Compound & Method & n-type barrier height [eV] \\
\hline
W(110) on SrO(110) (rock salt structure) & ML-r2SCAN+rVV10 with HSE06 band edges & 0.79 \\